{"compound": "RhGe (rhodium germanide)", "space_group": "Pm3̄m, cubic", "system": "(211) face", "method": "ML-r2SCAN", "workfunction [eV]": 4.69}
{"compound": "Co₃Zn(100) slab", "space_group": "Fm3̄m, cubic", "method": "ML-r2SCAN", "workfunction [eV]": 4.25}
{"compound": "Pt₅RhV₂(001) slab", "space_group": "Amm2, orthorhombic", "method": "ML-r2SCAN", "workfunction [eV]": 5.05}
{"compound": "PPtTi(101̄0) slab", "space_group": "P6̄2m, hexagonal", "method": "ML-r2SCAN", "workfunction [eV]": 4.31}
{"compound": "Ga₆PdSr(010) slab", "space_group": "Cm, monoclinic", "method": "ML-r2SCAN", "workfunction [eV]": 4.07}
{"compound": "Ca₂Rh₃V₂(311̄) slab", "space_group": "C2/m, monoclinic", "method": "ML-r2SCAN", "workfunction [eV]": 3.39}
{"compound": "Mo₁₀N₇(111) slab", "space_group": "Fm3̄m, cubic", "method": "ML-r2SCAN", "workfunction [eV]": 5.05}
{"compound": "MgAs3", "space_group": "P-1", "system": "(010) surface", "method": "ML-r2SCAN", "workfunction [eV]": 4.51}
{"compound": "Sc₃Sn(100) slab", "space_group": "Pm3̄n, cubic", "method": "ML-r2SCAN", "workfunction [eV]": 3.31}
{"compound": "AgCa₂O₈OsZr₆(112̄0) slab", "space_group": "R3, rhombohedral", "method": "ML-r2SCAN", "workfunction [eV]": 2.93}
{"compound": "V2TiIr3Zn3", "space_group": "Cmcm", "system": "(130) surface", "method": "ML-r2SCAN", "workfunction [eV]": 4.40}
{"compound": "TiCu4Ga5", "space_group": "P-3m1", "system": "(0001) surface", "method": "ML-r2SCAN", "workfunction [eV]": 4.53}